Approximate values from a learned model for possibly hypothetical materials.

Re deposited on β-Ga2O3(-201); ML-r2SCAN with HSE06 band edges (remark: this method failed a lab check); electron barrier height: 0.26 eV
La2CuRu2 (P4/mbm, no. 127); ML-DFT (r2SCAN); formation enthalpy: -0.08 eV/atom